Compound  Symmetry  Theory  Hole mass parallel to the c-axis [m₀]
Pb2GeO4  P42/mbc  ML-r2SCAN meta-GGA  1.31
orthorhombic B8 Ba1 Ni8 O24 Sr3  P222, #16  ML-r2SCAN meta-GGA  5.9
tetragonal Ba1 Li1 O4 Pu1  I4mm, #107  ML-r2SCAN meta-GGA  10.9
orthorhombic Ba1 F5 Nb1 O1  Pbcm, #57  ML-r2SCAN meta-GGA  3.2
RbBiSnBr6  P312  ML-r2SCAN+rVV10  10.8
orthorhombic Mg1 O10 Sr2 Te1 V2  Immm, #71  ML-r2SCAN meta-GGA  7.4
C18H12O4S4  P-1  ML-r2SCAN meta-GGA  2.29
monoclinic Ce2 La2 Rb4 S13 Sn2  P21/m, #11  ML-r2SCAN+rVV10  4.7
rhombohedral Na2 O6 Si1 Te1  R3, #146  ML-r2SCAN meta-GGA  20.2
trigonal Ag1 P1 Si1  P3m1, #156  ML-r2SCAN+rVV10  0.217
monoclinic H14C13N3O3  P21, #4  ML-r2SCAN+rVV10  8.0
orthorhombic Lu2 O4 Ra1  Cmcm, #63  ML-r2SCAN meta-GGA  2.21
orthorhombic Br9 Cl1 I2 Pd3 Rb6  Amm2, #38  ML-r2SCAN+rVV10  5.1
monoclinic Bi1 K3 La2 S6  C2/m, #12  ML-r2SCAN+rVV10  6.9
tetragonal K2 La2 O2 Se1 Te1  P4mm, #99  ML-r2SCAN meta-GGA  8.3
orthorhombic Cs1 H3 Se2  Cmc21, #36  ML-r2SCAN+rVV10  3.2
monoclinic Np3 Rb4 Te8 Y1  Cm, #8  ML-r2SCAN+rVV10  4.5
triclinic As2 Cs1 Te4  P-1, #2  ML-r2SCAN+rVV10  0.66
monoclinic C14H19IO4  P21, #4  ML-r2SCAN+rVV10  7.9
trigonal As1 Ca1 O6 Sb1  P312, #149  ML-r2SCAN+rVV10  4.0
Ag2AuPS4  Fmm2  ML-r2SCAN meta-GGA  1.27
rhombohedral As1 F6 Li1 Tl2  R-3, #148  ML-r2SCAN+rVV10  3.9
tetragonal Co2 Ge1 S4  I-4, #82  ML-r2SCAN+rVV10  2.49
tetragonal Na15 S20 Ta2 V3  P-42m, #111  ML-r2SCAN+rVV10  4.5
rhombohedral Ca2 Hg3 Se3  R-3, #148  ML-r2SCAN meta-GGA  0.46
Li2NiPuO6  P21/c  ML-r2SCAN+U  1.76
monoclinic Br1 H19 N14 Se3 Te1  P2/c, #13  ML-r2SCAN+rVV10  3.6
orthorhombic Fr2 Pt1 Sn2  Cmcm, #63  ML-r2SCAN+rVV10  0.44
tetragonal O8 P2 Tl1 Y1  I-4m2, #119  ML-r2SCAN meta-GGA  6.1
rhombohedral La3 O6 Sn1  R3, #146  ML-r2SCAN meta-GGA  4.8
orthorhombic N4 Na1 Sr2 Tc1  Pmn21, #31  ML-r2SCAN meta-GGA  6.1
tetragonal F8 Pd1 Rh2  P4/nmm, #129  ML-r2SCAN+U  6.6